Estimated by a model fitted to DFT

According to estimated r2SCAN, interstitial ruthenium diffusion in ZnO in P63mc (wurtzite, charge +1) has a migration barrier of 0.83 eV.
According to surrogate r2SCAN, vacancy-mediated Li diffusion in Ge in Fd-3m (diamond-cubic, on Ge's site, paired with a vacancy of Ge, charge +1) has an activation energy for migration of 1.05 eV.
According to surrogate r2SCAN, Cd_Zr bound to a nearest-neighbour Zr vacancy with charge -6 in ZrO2 in P42/nmc (tetragonal) has a migration energy of 2.59 eV.
According to estimated HSE06, Au hopping via vacancies in Si in Fd-3m (diamond-cubic, on Si's site, paired with a vacancy of Si, charge -1) has an activation energy for migration of 1.56 eV.
At the estimated r2SCAN level, Pd migration by the interstitial mechanism in BAs in F-43m (zinc-blende, charge 0) shows a hopping barrier for long-range diffusion of 1.13 eV.
According to ML-estimated r2SCAN, Ru in interstitial configuration, q = 0 in GaP (zinc-blende) has a rate-limiting migration barrier of 0.93 eV.
At the ML-r2SCAN level, diffusing As interstitials in charge state +1 in zinc-blende ZnS shows an energy barrier for diffusion (excluding formation) of 0.82 eV.
At the surrogate HSE06 level, Sn hopping via vacancies in SiC in F-43m (3C, on C's site, paired with a vacancy of C, charge -1) shows a diffusion barrier of 4.93 eV.